Machine-learning estimates, not calculations

* zinc-blende GaAs, antisite As on the Ga sublattice paired with a Ga monovacancy (As_Ga–V_Ga): estimated hybrid DFT (HSE06) association energy for (As_Ga-V_Ga)′′ formed from As_Ga^• + V_Ga′′′ (positive means attraction) 0.97 eV
* monoclinic InGaZnO4 [P2/m], antisite Ga on the Zn sublattice paired with Mg substituting for Ga (Ga_Zn–Mg_Ga), alloy with ordered site occupancy: ML-estimated hybrid DFT (HSE06) association energy for neutral pair from neutral constituents (positive means attraction) 3 eV